Machine-learning estimates, not calculations

2H-AlN, complex formed by Sn on the Al site and Ga on the Al site
functional: ML-estimated HSE
remark: shallow levels aren't counted
transition level above valence band (+1/-1): 4.49 eV

bixbyite In2O3 (Ia-3), Hf on In's site next to Sc on In's site
functional: estimated HSE
remark: shallow levels aren't counted
transition level above valence band (+2/+1): 0.09 eV

tetragonal GeO2, complex formed by a H interstitial defect and Ta on the Ge site
functional: estimated HSE
remark: shallow levels aren't counted
transition level above valence band (+2/0): 3.56 eV

C (Fd-3m), O on C's site next to Pd on C's site
functional: ML-estimated HSE
remark: shallow levels aren't counted
transition level above valence band (-1/-2): 4.27 eV

diamond cubic Si (Fd-3m), Al on Si's site next to Pd on Si's site
functional: surrogate HSE
remark: shallow levels aren't counted
transition level above valence band (+1/0): 0.38 eV

4H-SiC (P63mc), interstitial C next to interstitial Cu
functional: ML-predicted HSE
remark: shallow levels aren't counted
transition level above valence band (+2/+1): 0.68 eV

zinc-blende SiGe (F-43m), S on Ge's site next to vanadium (V, which isn't a vacancy) on Ge's site, an ordered alloy
functional: ML-predicted HSE
remark: shallow levels aren't counted
transition level above valence band (0/-1): 0.98 eV

beta-Ga2O3 (C2/m), complex formed by a Na interstitial defect and K on the Ga site
functional: surrogate HSE
remark: shallow levels aren't counted
transition level above valence band (0/-1): 1.19 eV

monoclinic HfO2 (P21/c), Ti on Hf's site next to interstitial H
functional: ML-predicted HSE
remark: shallow levels aren't counted
transition level above valence band (-2/-3): 5.58 eV

zincblende GaAs, complex formed by Fe on the Ga site and Al on the Ga site
functional: surrogate HSE
remark: shallow levels aren't counted
transition level above valence band (0/-1): 0.5 eV

corundum (Al2O3), complex formed by interstitial O and B on the Al site
functional: ML-predicted HSE
remark: shallow levels aren't counted
transition level above valence band (+3/+2): 0.02 eV

ordered Hf0.5Zr0.5O2 (Pc), complex formed by Y on the Hf site and Mn on the Zr site, an ordered alloy
functional: estimated HSE
remark: shallow levels aren't counted
transition level above valence band (0/-1): 1.26 eV